A fitted model's guesses for known or invented materials (not simulated directly)

With ML-r2SCAN+rVV10, we obtain for SrCa$_2$TiSn$_2$Te$_9$ (P6$_3$/mmc, no. 194) a minimum reflectance of the dip of 29.7 %.